Estimated by a model fitted to DFT

Q: What does surrogate r2SCAN+rVV10 give for the Ti3O (0001)/SrCaGe (100) interface (remark: this method failed a lab check: work of separation)?
A: The work of separation is 1.4 J/m².

Task: estimate the surrogate r2SCAN+rVV10 result for the iron (100)/indium phosphide (100) interface (remark: this method failed a lab check: work of separation).
Answer: work of separation 3 J/m²

Q: What does surrogate r2SCAN+rVV10 give for the copper germanium telluride (101)/LuRh2 (100) interface?
A: The work of separation is 2.9 J/m².

Task: estimate the surrogate r2SCAN+rVV10 result for the aluminum (100)/titanium diantimonide (101) interface.
Answer: work of separation 1.5 J/m²

Q: What does surrogate r2SCAN+rVV10 give for the zinc aluminate (100)/K2PtS2 (011) interface?
A: The work of separation is 1 J/m².

Q: What does surrogate r2SCAN+rVV10 give for the BaAu2O4 (101)/ruthenium diantimonide (010) interface?
A: The work of separation is 1.5 J/m².

Q: What does surrogate r2SCAN+rVV10 give for the NdCd (110)/zinc (0001) interface?
A: The work of separation is 1.7 J/m².

Q: What does surrogate r2SCAN+rVV10 give for the MgAg (100)/PtCoO2 (0001) interface?
A: The work of separation is 4.6 J/m².